Surrogate-model predictions

crystal; method; interfacial work of separation [J/m²]
ZrB2(11-20) [P6/mmm]/HoMg(100) [Pm-3m]; ML-predicted r2SCAN+rVV10; 3.43
Al(111) [Fm-3m]/NbP(103) [I41md]; ML-predicted r2SCAN+rVV10; 2.1